Surrogate-model predictions

ML-r2SCAN+rVV10 run on cubic C(111)/hexagonal MoS2(0001) interface finished: work of separation = 1 J/m²
ML-r2SCAN+rVV10 run on Fm-3m TaC(100) on Pm-3m LaSn3(100) finished: work of separation = 1.5 J/m²
ML-r2SCAN+rVV10 run on Pm-3m NbRh3(110) on Cmcm TaB(010) finished: work of separation = 5.8 J/m²
ML-r2SCAN+rVV10 run on marcasite-type NiSb2(101)/fcc Pd(100) interface finished: work of separation = 3 J/m²
ML-r2SCAN+rVV10 run on fcc Ac(111)/hexagonal ZrB2(10-11) interface finished: work of separation = 2.3 J/m²
ML-r2SCAN+rVV10 run on cubic GeTe(100)/cubic CaS(100) interface finished: work of separation = 0.6 J/m²
ML-r2SCAN+rVV10 run on Ru(0001) on Ni2Si(100) (Co2Si structure) (remark: this method has passed no lab check, and failed one on pairs that react) finished: work of separation = 4.4 J/m²
ML-r2SCAN+rVV10 run on R-3m RbDyO2(0001) on Pn-3m Cu2O(111) finished: work of separation = 0.6 J/m²
ML-r2SCAN+rVV10 run on enargite Cu3AsS4(110)/trigonal BaZnO2(0001) interface finished: work of separation = 0.9 J/m²
ML-r2SCAN+rVV10 run on Cmcm NbB(010) on Pmmn Ag3Sn(001) finished: work of separation = 3.2 J/m²
ML-r2SCAN+rVV10 run on P-6m2 NbN(10-12) on Fm-3m Al(111) finished: work of separation = 3.4 J/m²
ML-r2SCAN+rVV10 run on Pm-3n Nb3Pt(100) on P63mc MoN(10-10) finished: work of separation = 4.2 J/m²